Formula & Symmetry & Method & Optical polarizability [Å³ per formula unit] \\
\hline
C16H26B2N2O8 & P1, No. 1 & ML-HSE06 hybrid DFT & 19.0 \\